Estimated by a model fitted to DFT

compound  theory  remark  work of separation [J/m2]
SiO$_{2}$ (101) (P4$_{1}$2$_{1}$2) with a cubic CeO$_{2}$ (111) overlayer  estimated r2SCAN+rVV10  -  2.35
hexagonal NbN (10$\bar{1}$2) with a bcc W (111) overlayer  estimated r2SCAN+rVV10  -  4.76
cubic SrTiO$_{3}$ (100) with a hexagonal WN (10$\bar{1}$0) overlayer  estimated r2SCAN+rVV10  this method failed a lab check: work of separation  1.25
Al$_{3}$Sc (111) on top of SnO$_{2}$ (100)  estimated r2SCAN+rVV10  this method failed a lab check: a work of adhesion's change between two substrates  3.71
Pa-3 PdAs2(100) on Pm-3m YAg(110)  estimated r2SCAN+rVV10  -  2.57
rhombohedral MgCN$_{2}$ (01$\bar{1}$2) with a monoclinic InTaO$_{4}$ (010) overlayer  estimated r2SCAN+rVV10  -  1.17
rhombohedral NaLuS$_{2}$ (0001) with a TiO$_{2}$ (101) (I4$_{1}$/amd) overlayer  estimated r2SCAN+rVV10  -  0.48
P6/mmm TaB2(10-11) on R-3m RbLaS2(0001)  estimated r2SCAN+rVV10  this method failed a lab check: work of separation  0.29